- LaGa0.25Sc0.75O3/NaTaO3 on SrTiO3(001): an ML model of a dielectric-dependent hybrid with spin–orbit coupling (remark: this method failed a lab check) ΔE$_v$ (LaGa$_{0.25}$Sc$_{0.75}$O$_3$ relative to NaTaO$_3$) 0.3 eV
- LaAlO$_3$/KTa$_{0.75}$Nb$_{0.25}$O$_3$, strained to SrTiO$_3$ (001): an ML model of a dielectric-dependent hybrid with spin–orbit coupling (remark: this method failed a lab check) ΔE$_v$ (LaAlO$_3$ relative to KTa$_{0.75}$Nb$_{0.25}$O$_3$) 0.2 eV
- NaTa0.5Sb0.5O3/LaGa0.75In0.25O3 on SrTiO3(001): an ML model of a dielectric-dependent hybrid with spin–orbit coupling (remark: this method failed a lab check) ΔE$_v$ (NaTa$_{0.5}$Sb$_{0.5}$O$_3$ relative to LaGa$_{0.75}$In$_{0.25}$O$_3$) -0.6 eV
- PbTiO$_3$/AgNbO$_3$, strained to SrTiO$_3$ (001): an ML model of a dielectric-dependent hybrid with spin–orbit coupling (remark: this method failed a lab check) ΔE$_v$ (PbTiO$_3$ relative to AgNbO$_3$) 0.3 eV
- PbHf$_{0.25}$Ti$_{0.75}$O$_3$/LaGa$_{0.25}$Sc$_{0.75}$O$_3$, strained to SrTiO$_3$ (001): an ML model of a dielectric-dependent hybrid with spin–orbit coupling (remark: this method failed a lab check) ΔE$_v$ (PbHf$_{0.25}$Ti$_{0.75}$O$_3$ relative to LaGa$_{0.25}$Sc$_{0.75}$O$_3$) 1.1 eV
- Ca0.5Pb0.5HfO3/LaScO3 on Ba0.5Ca0.5HfO3(001): an ML model of a dielectric-dependent hybrid with spin–orbit coupling (remark: this method failed a lab check) ΔE$_v$ (Ca$_{0.5}$Pb$_{0.5}$HfO$_3$ relative to LaScO$_3$) 1.0 eV
- β-(Al$_{0.125}$Ga$_{0.875}$)$_2$O$_3$/β-Ga$_2$O$_3$, strained to β-Ga$_2$O$_3$ (010): an ML model of a dielectric-dependent hybrid with spin–orbit coupling (remark: this method failed a lab check) ΔE$_v$ (β-Al$_{0.25}$Ga$_{1.75}$O$_3$ relative to β-Ga$_2$O$_3$) 0.0 eV
- PbHfO3/BiIn0.5Y0.5O3 on PbZr0.75Sn0.25O3(001): an ML model of a dielectric-dependent hybrid with spin–orbit coupling (remark: this method failed a lab check) ΔE$_v$ (PbHfO$_3$ relative to BiIn$_{0.5}$Y$_{0.5}$O$_3$) 0.0 eV
- SrSnO3/CaHfO3 on LSAT(001): an ML model of a dielectric-dependent hybrid with spin–orbit coupling (remark: this method failed a lab check) ΔE$_v$ (SrSnO$_3$ relative to CaHfO$_3$) -0.4 eV
- PbSnO$_3$/PbTiO$_3$, strained to PbSn$_{0.5}$Ti$_{0.5}$O$_3$ (001): an ML model of a dielectric-dependent hybrid with spin–orbit coupling (remark: this method failed a lab check) ΔE$_v$ (PbSnO$_3$ relative to PbTiO$_3$) -0.5 eV
- β-Al1.25Ga0.75O3/β-Al0.75In0.25GaO3 on β-Al0.75Ga1.25O3(001): an ML model of a dielectric-dependent hybrid with spin–orbit coupling (remark: this method failed a lab check) ΔE$_v$ (β-Al$_{1.25}$Ga$_{0.75}$O$_3$ relative to β-Al$_{0.75}$In$_{0.25}$GaO$_3$) -0.2 eV
- CaSnO3/Sr0.5Pb0.5Sn0.5Ti0.5O3 on CaTiO3(001): an ML model of a dielectric-dependent hybrid with spin–orbit coupling (remark: this method failed a lab check) ΔE$_v$ (CaSnO$_3$ relative to Sr$_{0.5}$Pb$_{0.5}$Sn$_{0.5}$Ti$_{0.5}$O$_3$) -1.7 eV
- Ba0.5Pb0.5SnO3/LaGaO3 on SrTiO3(001): an ML model of a dielectric-dependent hybrid with spin–orbit coupling (remark: this method failed a lab check) ΔE$_v$ (Ba$_{0.5}$Pb$_{0.5}$SnO$_3$ relative to LaGaO$_3$) 0.3 eV
- La$_{0.5}$Bi$_{0.5}$Ga$_{0.5}$Sc$_{0.5}$O$_3$/Ba$_{0.5}$Sr$_{0.5}$Hf$_{0.25}$Ti$_{0.75}$O$_3$, strained to CaSnO$_3$ (001): an ML model of a dielectric-dependent hybrid with spin–orbit coupling (remark: this method failed a lab check) ΔE$_v$ (La$_{0.5}$Bi$_{0.5}$Ga$_{0.5}$Sc$_{0.5}$O$_3$ relative to Ba$_{0.5}$Sr$_{0.5}$Hf$_{0.25}$Ti$_{0.75}$O$_3$) 0.9 eV
- β-Al$_{0.5}$In$_{0.25}$Ga$_{1.25}$O$_3$/β-AlIn$_{0.25}$Ga$_{0.75}$O$_3$, strained to β-AlGaO$_3$ ($\bar{2}$01): an ML model of a dielectric-dependent hybrid with spin–orbit coupling (remark: this method failed a lab check) ΔE$_v$ (β-Al$_{0.5}$In$_{0.25}$Ga$_{1.25}$O$_3$ relative to β-AlIn$_{0.25}$Ga$_{0.75}$O$_3$) 0.2 eV
- SrHfO$_3$/YLuO$_3$, strained to Ba$_{0.5}$Ca$_{0.5}$HfO$_3$ (001): an ML model of a dielectric-dependent hybrid with spin–orbit coupling (remark: this method failed a lab check) ΔE$_v$ (SrHfO$_3$ relative to YLuO$_3$) -0.9 eV
- BaTiO$_3$/Y$_{0.5}$Bi$_{0.5}$Ga$_{0.75}$Lu$_{0.25}$O$_3$, strained to KNbO$_3$ (001): an ML model of a dielectric-dependent hybrid with spin–orbit coupling (remark: this method failed a lab check) ΔE$_v$ (BaTiO$_3$ relative to Y$_{0.5}$Bi$_{0.5}$Ga$_{0.75}$Lu$_{0.25}$O$_3$) -0.8 eV
- SrZr$_{0.5}$Hf$_{0.5}$O$_3$/BaSnO$_3$, strained to Sr$_{0.5}$Pb$_{0.5}$SnO$_3$ (001): an ML model of a dielectric-dependent hybrid with spin–orbit coupling (remark: this method failed a lab check) ΔE$_v$ (SrZr$_{0.5}$Hf$_{0.5}$O$_3$ relative to BaSnO$_3$) 0.1 eV
- BaTiO3/K0.5Ag0.5Nb0.75Sb0.25O3 on K0.5Ag0.5Ta0.75Sb0.25O3(001): an ML model of a dielectric-dependent hybrid with spin–orbit coupling (remark: this method failed a lab check) ΔE$_v$ (BaTiO$_3$ relative to K$_{0.5}$Ag$_{0.5}$Nb$_{0.75}$Sb$_{0.25}$O$_3$) 0.2 eV
- PbZrO3/LaAl0.25Sc0.75O3 on SrTiO3(001): an ML model of a dielectric-dependent hybrid with spin–orbit coupling (remark: this method failed a lab check) ΔE$_v$ (PbZrO$_3$ relative to LaAl$_{0.25}$Sc$_{0.75}$O$_3$) 0.9 eV
- KTaO$_3$/Ba$_{0.5}$Sr$_{0.5}$GeO$_3$, strained to SrTiO$_3$ (001): an ML model of a dielectric-dependent hybrid with spin–orbit coupling (remark: this method failed a lab check) ΔE$_v$ (KTaO$_3$ relative to Ba$_{0.5}$Sr$_{0.5}$GeO$_3$) -0.6 eV
- KTa0.25Nb0.75O3/Sr0.5Pb0.5TiO3 on CaZr0.75Ti0.25O3(001): an ML model of a dielectric-dependent hybrid with spin–orbit coupling (remark: this method failed a lab check) ΔE$_v$ (KTa$_{0.25}$Nb$_{0.75}$O$_3$ relative to Sr$_{0.5}$Pb$_{0.5}$TiO$_3$) -1.0 eV
- NaSbO$_3$/CaSnO$_3$, strained to CaHfO$_3$ (001): an ML model of a dielectric-dependent hybrid with spin–orbit coupling (remark: this method failed a lab check) ΔE$_v$ (NaSbO$_3$ relative to CaSnO$_3$) 0.1 eV
- Sr$_{0.5}$Pb$_{0.5}$ZrO$_3$/Ba$_{0.5}$Sr$_{0.5}$ZrO$_3$, strained to BaSnO$_3$ (001): an ML model of a dielectric-dependent hybrid with spin–orbit coupling (remark: this method failed a lab check) ΔE$_v$ (Sr$_{0.5}$Pb$_{0.5}$ZrO$_3$ relative to Ba$_{0.5}$Sr$_{0.5}$ZrO$_3$) 1.2 eV